# Surrogate-model predictions for possibly hypothetical materials (not simulated directly)

With ML-DFT (r2SCAN), we obtain for Sc3Ag2Pd (P4/mmm) a C13 of 83 GPa. With ML-DFT (r2SCAN), we obtain for ScRh4As4 (P42/nmc) a C13 of 125 GPa. Calculations on Ca2RhGa2 (Immm) with ML-DFT (r2SCAN) yield a C13 of 36 GPa. With ML-DFT (r2SCAN), we obtain for Ni6BeSn (P-6m2) a C13 of 123 GPa. Calculations on Sr3Lu4O9 (R32) with ML-DFT (r2SCAN) yield a C13 of 63 GPa. With ML-r²SCAN+U and HSE06, we obtain for Ni2MnSbO6 (P1) a C13 of 133 GPa. With ML-r²SCAN+rVV10, we obtain for La19Ge2As3P13Pb (P2/m) a C13 of 48 GPa. Calculations on Li2Na3C6 (Pmma) with ML-DFT (r2SCAN) yield a C13 of 17 GPa. Calculations on HfTaAl11CoPd8 (Pbam) with ML-DFT (r2SCAN) yield a C13 of 122 GPa. Calculations on Y3NiPt2 (P21/m) with ML-DFT (r2SCAN) yield a C13 of 77 GPa. With ML-DFT (r2SCAN), we obtain for SrNiPdGa5 (Imm2) a C13 of 45 GPa. With ML-r²SCAN+U, we obtain for Sr3ScCrO6 (R-3c) a C13 of 61 GPa. With ML-DFT (r2SCAN), we obtain for CoS5 (P2/m) a C13 of 17 GPa. Calculations on NbTiPt2Sb2 (I-42d) with ML-DFT (r2SCAN) yield a C13 of 120 GPa. Calculations on YRh36Sn23 (R3) with ML-DFT (r2SCAN) yield a C13 of 124 GPa. With ML-r²SCAN+rVV10 and r²SCAN, we obtain for AgZnInS3 (Cm) a C13 of 54 GPa.